Estimates for ideal, clean interfaces

Pm-3m LiTl(110) on Fddd TiSi2(111) | surrogate r2SCAN+rVV10 | work of separation 1.32 J/m²
HfB2 (0001) with a NbPd3 (112) overlayer | surrogate r2SCAN+rVV10 | work of separation 5.05 J/m²
KCuO2 (110) with a hexagonal GaN (10-10) overlayer | surrogate r2SCAN+rVV10 | work of separation 1.04 J/m²
Ca3VN3 (100) with an Au (111) overlayer | surrogate r2SCAN+rVV10 (remark: this method failed a lab check: work of separation) | work of separation 1.25 J/m²
NaBiO3 (0001) with a Pt3Si (11-1) overlayer | surrogate r2SCAN+rVV10 (remark: this method failed a lab check: work of separation) | work of separation 2.06 J/m²
CaO2 (001) with a ScSb (100) overlayer | surrogate r2SCAN+rVV10 (remark: this method failed a lab check: work of separation) | work of separation 1.53 J/m²
Ti2N (110) with a SrPd2 (111) overlayer | surrogate r2SCAN+rVV10 | work of separation 2.56 J/m²
HfRu (100) with a LaGa2 (0001) overlayer | surrogate r2SCAN+rVV10 | work of separation 3.86 J/m²
CuInS2 (110) with a Ti2AlN (0001) overlayer | surrogate r2SCAN+rVV10 (remark: this method failed a lab check: work of separation) | work of separation 3.18 J/m²
Ga (010)/Ni2Si (210) | surrogate r2SCAN+rVV10 (remark: this method has passed no lab check, and failed one on pairs that react) | work of separation 2.66 J/m²
Al (111) with a Ru7B3 (0001) overlayer | surrogate r2SCAN+rVV10 | work of separation 4.97 J/m²
TbZn (111) with a TaGe2 (0001) overlayer | surrogate r2SCAN+rVV10 | work of separation 3.1 J/m²
MoSe2 (0001) with a TaS2 (0001) overlayer | surrogate r2SCAN+rVV10 (remark: this method failed a lab check: work of separation) | work of separation 0.4 J/m²
Sc2C (01-11) with a Bi (01-12) overlayer | surrogate r2SCAN+rVV10 | work of separation 1.8 J/m²
KCuO2 (010) with a Pd7Se4 (110) overlayer | surrogate r2SCAN+rVV10 (remark: this method failed a lab check: work of separation) | work of separation 0.62 J/m²
Cu2ZnSiTe4 (001) with a HfMo2 (100) overlayer | surrogate r2SCAN+rVV10 (remark: this method failed a lab check: work of separation) | work of separation 2.69 J/m²
MgO (100) with a KPrS2 (0001) overlayer | surrogate r2SCAN+rVV10 | work of separation 0.22 J/m²
GaAs (110) with a Cu3TaTe4 (110) overlayer | surrogate r2SCAN+rVV10 | work of separation 0.72 J/m²
Ba2ZnSb2 (110) with a Ni (100) overlayer | surrogate r2SCAN+rVV10 (remark: this method failed a lab check: work of separation) | work of separation 1.35 J/m²
ZnPtF6 (01-12) with a β-Co (111) overlayer | surrogate r2SCAN+rVV10 (remark: this method failed a lab check: work of separation) | work of separation 0.94 J/m²
t-HfO2 (101) with a CsCuO (010) overlayer | surrogate r2SCAN+rVV10 | work of separation 0.49 J/m²
Pm-3m NbIr3(110) on Immm K2PtS2(011) | surrogate r2SCAN+rVV10 (remark: this method failed a lab check: work of separation) | work of separation 1.35 J/m²
RbO (011) with a Zr3GeO8 (101) overlayer | surrogate r2SCAN+rVV10 | work of separation 1.29 J/m²
NbB (010) with a CaTi2O4 (010) overlayer | surrogate r2SCAN+rVV10 | work of separation 3.73 J/m²